All results below come from a machine-learned surrogate that estimates what the named method would give; none is a calculation or measurement. Some random noise has been added.

For Ag(111) in contact with Al-ended Ti2AlC(0001) (211 MAX structure) across an interface containing Ti at a coverage of 1/4 ML (remark: this method has passed no lab check, and failed one on pairs that react), the separation energy per unit area (after relaxation, impurity kept on the side that minimizes the energy) at the ML-estimated r2SCAN+rVV10 level of theory is 2.6 J/m2.
According to ML-estimated r2SCAN+rVV10, the relaxed adhesion energy (work per area to split the interface, minimized over which surface keeps the impurity) for the Ni(001)/baddeleyite-type HfO2(-111) interface with a sheet density of 5.7e14 O atoms per cm² (remark: this method failed a lab check: a work of adhesion's change between two substrates) equals 1.4 J/m².
ML-estimated HSE06 | Zn at an interstitial site attached to a dopant-vacancy complex of composition Be4V in Si | interstitial trapping energy (energy before capture minus energy after, neutral charge states throughout) | about 3.1 eV
Applied to substitutional Co on the Si site paired with a single Pd atom replacing Si at nearest-neighbour distance in Si, ML-estimated HSE06 gives the neutral-pair binding energy (positive when the pair is more stable than its separate neutral parts) as 0.68 eV.
The total complex binding energy (summed formation energies of the neutral constituents minus that of the neutral cluster) that ML-estimated HSE06 assigns to a vacancy with one As and one Se on neighbouring lattice sites in Ge (Fd-3m) is about 3.78 eV.
Result for fluorite-type SrF2(110) coated with Ir(111), with C at an areal density of 5.3 nm^-2 at the boundary (remark: this method failed a lab check: a work of adhesion's change between two substrates), ML-estimated r2SCAN+rVV10 level, relaxed work of separation: about 0.5 J/m².
Within ML-estimated HSE06, the pair binding strength (energy by which the neutral pair lies below its separate neutral constituents) for the first-neighbour pair formed by P on the Si sublattice and a single Bi atom replacing O in HfSiO4 (I41/amd) comes to 3.1 eV.
We consider the nearest-neighbour configuration of Cr on the Si sublattice and the Co_i defect in SiGe, for which the ML-estimated HSE06 pair binding energy (energy of the isolated neutral defects minus that of the neutral pair) is 1.9 eV.
Note on the 1NN complex of substitutional Sb with one Mn atom in an interstitial position in silicon: defect binding energy (pair and separate parts all uncharged, positive means bound) with ML-estimated HSE06 is 0.3 eV.
For a complex of one vacancy and one In and three Ga on adjoining lattice sites in germanium (remark: all defects neutral), we find the ML-estimated HSE06 total vacancy-dopant binding energy to be 2.9 eV.
At the ML-estimated r2SCAN level, the energy of segregation (dopant at the optimal interface site minus dopant in the semiconductor) for Sb on the Si sublattice at the TiAl3/Si(001) interface (remark: an idealized interface) is -0.5 eV.
Note that the ML-estimated r2SCAN+rVV10 work of separation (relaxed separated slabs minus the joined interface, per unit area, with the impurity on its preferred side) for a film of Ir(001) on LiYF4(112) (scheelite structure) with S at 0.92 monolayer coverage at the interface (remark: this method failed a lab check: a work of adhesion's change between two substrates) is 0.4 J/m2.
Our ML-estimated HSE06 estimate of the pair binding energy for a defect pair in Ge with vanadium on a host lattice site next to substitutional Li on the Ge site (remark: all defects neutral) is 1.9 eV.
Next is C on the Si sublattice located at the Si(111)/Rh boundary (remark: an idealized interface), where ML-estimated r2SCAN puts the minimum segregation energy (interface minus semiconductor interior, at the most favourable site) at about -0.22 eV.
[ML-estimated r2SCAN+rVV10] The work of separation for the CuZn(110)-on-fluorite-type CoSi2(111) interface carrying 6.1 P atoms per square nanometre (remark: this method has passed no lab check, and failed one on pairs that react) is 2.1 J/m².
The ML-estimated HSE06 prediction for the defect-pair binding energy of Sn on the Sc sublattice directly beside the Ge-on-Sc substitution in Sc2O3 (Ia-3) (remark: all defects neutral) is -0.1 eV.
The ML-estimated HSE06 prediction for the binding energy of the As_In substitutional defect in the first coordination shell of F at a site normally held by P in InP (F-43m) (remark: all defects neutral) is 1.5 eV.
Estimated neutral-pair binding energy for a defect pair in InGaAs2 (P-4m2) with the B interstitial next to the Bi-on-As substitution (ML-estimated HSE06): about 0.1 eV.
